crystal	space group	system	theory	result
trigonal FeGe3Tc4	P-31m, no. 162	-	ML-r²SCAN	lowest energy among non-FM spin configurations, referenced to FM -25 meV per magnetic atom
orthorhombic TaTi6Zn5	Immm, no. 71	-	ML-r²SCAN	absorption cross section per unit volume of a small sphere in water from 400 to 700 nm 14 μm²/μm³
orthorhombic Ca2SiO4 (110) on a tetragonal ZnP2 (001) substrate	-	-	ML-r2SCAN+rVV10	shortest distance across the interface 2.0 Å
monoclinic LiMo2O8Y	P2/c, no. 13	300 K	ML-r²SCAN	4ph percentage of the scattering rate of heat-carrying modes 17
Ba2CaTmNbWO10	P-1	-	ML-r²SCAN	elastic constant C44 68 GPa
CeVAuZn	F-43m	-	ML-r²SCAN	speed of longitudinal sound waves 3.8 km s⁻¹
monoclinic MnO6P2	C2/c, no. 15	-	ML-r2SCAN+U	mean-field critical temperature 13 K
Pb16MnTi15O48	P1	-	ML-r²SCAN	mass density 7.6 g cm⁻³